# ML estimates (not first-principles results)

1. rhombohedral InF₃(10-14) on top of rhombohedral AlF₃(11-20): ML-r2SCAN+rVV10 with HSE06 band edges valence-band edge of InF₃ above that of AlF₃ 0.5 eV